Rh(100) on ZnAl2Te4(100) by ML-r2SCAN+rVV10 with HSE06 band edges (remark: this method failed a lab check) => Schottky barrier to the conduction band 1.8 eV
Fm-3m Pt(111) on Amm2 KNbO3(100), fit 2 by ML-r2SCAN+rVV10 with HSE06 band edges (remark: this method failed a lab check) => Schottky barrier to the conduction band 0.6 eV
YPd3(110) on KSmS2(10-14) by ML-r2SCAN+rVV10 with HSE06 band edges (remark: this method failed a lab check; 4f levels left out) => Schottky barrier to the conduction band 0.9 eV
SiTe2(01-11) on LaGaO3(001) by ML-r2SCAN+rVV10 with HSE06 band edges (remark: this method failed a lab check) => Schottky barrier to the conduction band 2.4 eV
LaGa2(0001) on LaNbO4(110) by ML-r2SCAN+rVV10 with HSE06 band edges (remark: this method failed a lab check) => Schottky barrier to the conduction band 0.6 eV
Pm-3m ScAl3(100) on Pnma AlO2H(100) by ML-r2SCAN+rVV10 with HSE06 band edges (remark: this method failed a lab check) => Schottky barrier to the conduction band 2.7 eV
K(110) on Bi2O3(10-1) by ML-r2SCAN+rVV10 with HSE06 band edges (remark: this method failed a lab check) => Schottky barrier to the conduction band 0.5 eV
YNi2(111) on SiO2(101) (I-42d) by ML-r2SCAN+rVV10 with HSE06 band edges (remark: this method failed a lab check) => Schottky barrier to the conduction band 2.2 eV